## amorphous GaSbSeS (atomic ratio Ga:Sb:Se:S = 30:19:19:32)
ML-r²SCAN+rVV10 results
remark: a learned potential made the glass
mass per unit volume: 4.47 g/cm3

## Rh in Fm-3m, dilute Mo solute
ML-r2SCAN results
solution energy relative to the elemental solute: -1.04 eV

## Al2In12SiSb5P9 in Imm2
ML-r²SCAN+rVV10 results
predicted energy gap: 0.55 eV

## ZnGeAsP in R3m, no. 160
ML-r2SCAN results
bulk modulus B: 74 GPa